Machine-learning estimates, not calculations

crystal & method & remark & result \\
\hline
Cu(111) on ζ-Fe2N-type Mo₂C(110) & ML-r²SCAN+rVV10 & this method has passed no lab check, and failed one on pairs that react & interface separation energy 3.34 J m⁻² \\
P63/mmc V2GaC(0001) on P4/mmm TaRu(110) & ML-r²SCAN+rVV10 & - & work of separation per unit area 5.36 J m⁻² \\
P213 CoSi(110) on Fm-3m K2Pt(110) & ML-r²SCAN+rVV10 & this method failed a lab check: work of separation & work of separation per unit area 1.6 J m⁻² \\
P4/mbm V3B2(110) on F-43m TiNiSn(110) & ML-r²SCAN+rVV10 & this method failed a lab check: work of separation & work of separation per unit area 4.56 J m⁻² \\
P21/c Mg3P2O8(011) on Pna21 CdP2(100) & ML-r²SCAN+rVV10 & - & work of separation per unit area 0.43 J m⁻² \\
cubic NdB₆(111) with a TaN(112̄0) [P6̄m2] overlayer & ML-r²SCAN+rVV10 & - & work of separation per unit area 3.09 J m⁻² \\
tetragonal Mo₅Si₃(100) with a cubic RhSi(100) overlayer & ML-r²SCAN+rVV10 & - & work of separation per unit area 4.12 J m⁻² \\
orthorhombic Rb₂PtS₂(001) with a fcc Cu(100) overlayer & ML-r²SCAN+rVV10 & this method failed a lab check: work of separation & work of separation per unit area 0.53 J m⁻² \\